Within ML-r2SCAN+rVV10, glassy boron silicon oxide (Si/(B+Si) = 0.31) (remark: a learned potential made the glass) is found to have an energy of formation of -2.7 eV per atom.
glassy Te-Se-Sb (39 at.% Se and 21 at.% Sb, balance Te) was studied in ML-r2SCAN+rVV10 (remark: a learned potential made the glass), where its energy of formation equals 0.0 eV per atom.
Within ML-r2SCAN+rVV10, glassy Si-O-B (22 at.% O and 9 at.% B, balance Si, 2.357 g/cc) (remark: a learned potential made the glass) is found to have an energy of formation of -0.5 eV per atom.
glassy zinc germanium oxide (Ge/(Zn+Ge) = 0.42) was studied in ML-r2SCAN+rVV10 (remark: a learned potential made the glass), where its energy of formation equals -1.7 eV per atom.
Within ML-r2SCAN+rVV10, glassy hafnium yttrium silicon lanthanum oxide (Y/(Hf+Y+Si+La) = 0.3, Si/(Hf+Y+Si+La) = 0.1, La/(Hf+Y+Si+La) = 0.04) (remark: a learned potential made the glass) is found to have an energy of formation of -3.7 eV per atom.
Within ML-r2SCAN meta-GGA, melt-quenched amorphous Zr-Ti (18 at.% Ti, balance Zr) (remark: a learned potential made the glass) is found to have an energy of formation of 0.1 eV per atom.
amorphous Si31H29N23C17 at 1.990 g/cm³ was studied in ML-r2SCAN+rVV10 (remark: a learned potential made the glass), where its energy of formation equals -0.4 eV per atom.
Within ML-r2SCAN+rVV10, glassy SiWON (19.8 at.% Si, 12.6 at.% W, 48 at.% O and 19.6 at.% N) (remark: a learned potential made the glass) is found to have an energy of formation of -2.1 eV per atom.
Within ML-r2SCAN+rVV10, glassy Mg-H (32 at.% H, balance Mg, 2.124 g/cc) (remark: a learned potential made the glass) is found to have an energy of formation of 0.0 eV per atom.
glassy S-Sb-W (31 at.% Sb and 8 at.% W, balance S) was studied in ML-r2SCAN+rVV10 (remark: a learned potential made the glass), where its energy of formation equals -0.2 eV per atom.
melt-quenched amorphous Ni-Fe-P-Co (24 at.% Fe, 22 at.% P and 6 at.% Co, balance Ni) was studied in ML-r2SCAN meta-GGA (remark: a learned potential made the glass), where its energy of formation equals -0.2 eV per atom.
amorphous Te30Se70 was studied in ML-r2SCAN+rVV10 (remark: a learned potential made the glass), where its energy of formation equals 0.1 eV per atom.